Rough figures, taken from calculations and perturbed at random

Formula  Space group  Case  Functional  Remark  Result
baddeleyite-type HfO2  -  nearest-neighbor pair of an extra, interstitial Li atom and In in place of one Hf atom  approximate HSE06  -  energy lowering upon pairing, In_Hf(-1) + Li_i(+1) → In_Hf–Li_i(0) 0.22 eV
4H-SiC  -  first-neighbour pair formed by a vacant C site and substitutional S on the C site  approximate HSE06  -  pair binding energy (S_C(+2) + v_C(+1) → S_C–v_C(+3)) -0.49 eV
wurtzite GaN  P63mc  single Be interstitial with the Cd-on-Ga substitution as its nearest neighbour  approximate HSE06  -  binding energy (Fermi level at the valence band's top) 1.17 eV
baddeleyite (ZrO2)  -  H_i-O_i complex  approximate HSE06  -  Fermi-level-dependent binding energy at the conduction band's bottom -0.51 eV
α-Al2O3  R-3c  Mg_Al-N_O complex  approximate HSE06  -  +1/0 transition level relative to the CBM (downward) 6.41 eV
diamond cubic Si  Fd-3m  nearest-neighbour pair of Te on the Si sublattice and a single Pt atom replacing Si  approximate HSE06  -  binding energy (positive if they attract) (between neutral defects) 1.65 eV
HfZrO4  Pc  Ga_Hf-Ta_Hf pair, an ordered alloy  approximate HSE06  some electrons of Ga_Hf–Ta_Hf(-4) may be the host's own; the host may rearrange around Ga_Hf–Ta_Hf(-4); some electrons of Ta_Hf(-3) may be the host's own  pair binding energy at total charge -4 -0.23 eV
zinc-blende AlAs  F-43m  nearest-neighbour pair of Te at a site normally held by As and Si occupying one Al site  approximate HSE06  -  association energy for Si_Al(+1) + Te_As(+1) → Si_Al–Te_As(+2) -0.71 eV
diamond-cubic Ge  Fd-3m  C_Ge-Si_Ge complex  approximate HSE06  -  binding energy (positive if they attract) (C_Ge(0) + Si_Ge(0) → C_Ge–Si_Ge(0)) 0.31 eV
C  -  mobile interstitial Ga, q = +1, diamond-cubic  approximate r2SCAN  -  rate-limiting migration barrier (along [0 1 1]) 3.06 eV
α-quartz GeO2  P3121  H at an interstitial site in the first coordination shell of an empty O lattice site  approximate HSE06  v_O–H_i(+3) may not be converged  E_C − ε(+3/+1) 3.3 eV
hexagonal BN  -  nearest-neighbour configuration of a vacancy left by a missing N atom and C at a site normally held by N  approximate HSE06  C_N–v_N(+2) has rearranged away from the named sites  fixed-charge binding energy for C_N(+1) + v_N(+1) → C_N–v_N(+2) 0.4 eV